Machine-learning estimates, not calculations

HfO2 (space group Pca21), nearest-neighbour pair of Be on the Hf sublattice and one N atom in place of a host O atom by ML-HSE06 -> energy released by the reaction Be_Hf(-1) + N_O(+3) → Be_Hf–N_O(+2) 3.89 eV